These calculated values have been blurred a little, so none is exact.

Note that the approximate r2SCAN ΔE_seg (InP bulk → interface) for Ge incorporated on Al or In sites at the In0.5Al0.5As/InP(001) heterojunction interface (impurity sheet density 0.72×10¹⁴ cm⁻²) is 0.02 eV.
[approximate r2SCAN] The substitutional impurity energy on the germanium site in the second atomic plane of Si0.5Ge0.5, referenced to the principal interface site for In in place of Ge or Si at the interface of Si0.5Ge0.5 on Si(001) (1.69×10¹⁴ per cm²) (remark: the alloy is an ordered stand-in) is about -0.02 eV.
Note on a complex of a nitrogen-for-oxygen substitution and a lanthanum-for-hafnium substitution (N_O–La_Hf) in ferroelectric orthorhombic HfO2: lowest energy found at a separation of 4.42 Å relative to the nearest-neighbor pair (charge state -2) with approximate r2SCAN is about -0.2 eV.
Note that the approximate HSE06 (3+/2+) CTL above the VBM for Al on Y's site next to Si on Y's site in cubic Y2O3 (Ia-3) (remark: the host may rearrange around Al_Y–Si_Y(+3)) is about 0.82 eV.
We report the approximate r²SCAN with HSE06 band edges p-type Schottky barrier for a crystalline TaYN2/a-Al2O3 gate stack, with 4.5 O/nm² at the interface (remark: a learned potential made the glass; doubtful) as about 4.3 eV.
Note on an AuPt/a-SiO2 gate stack (remark: a learned potential made the glass; doubtful): p-type Schottky barrier with approximate r²SCAN with HSE06 band edges is about 4.14 eV.
In this work, the (1−/2−) CTL above the VBM for a complex of the gallium vacancy and a zinc-for-gallium substitution (V_Ga–Zn_Ga) in zinc-blende GaAs (F-43m) (remark: the host may rearrange around Zn_Ga–v_Ga(-1); Zn_Ga–v_Ga can rearrange into a lower defect) at the approximate HSE06 level is 0.4 eV.
What does approximate r2SCAN give for the lowest energy found at a separation of 3.9 Å relative to the nearest-neighbor pair (charge state +2) of a complex of the oxygen vacancy and an aluminum-for-scandium substitution (V_O–Al_Sc) in cubic Sc2O3? about 0.92 eV.
If you need the segregation energy E_seg from the bulk for S for Si in plane 2 (site 3, with 3 Ti and 3 Si as neighbours) at a contact of amorphous Ti0.50Si0.50 on Si, sample 11, approximate r²SCAN (Ansatz, on VASP's structure) gives -2.4 eV.
With the approximate r2SCAN functional, the E_rel of the interface interstitial vs. the main interface site for Br in an interfacial interstitial site of the GaP/Si(001) heterostructure (impurity sheet density 1.69×10¹⁴ cm⁻²) works out to about 0.02 eV.
With approximate r²SCAN+rVV10 with HSE06 band edges, the valence band offset Ev(bottom layer) − Ev(top layer) for a PtSe2/ZnPS3 van der Waals heterostructure (remark: this method failed a lab check: barrier for holes) is -1.53 eV.
With exchange and correlation described by approximate HSE06, the (1−/2−) CTL above the VBM for the hafnium vacancy (V_Hf) in HfZrO4 (Pc, ordered alloy structure) (remark: the host may rearrange around v_Hf(-1); v_Hf can rearrange into a lower defect) is 1.74 eV.
Property: (1+/0) CTL below the CBM; system: Nb on Hf's site next to Si on Hf's site in monoclinic HfO2 (P21/c); approximate HSE06 value: about 1.6 eV.
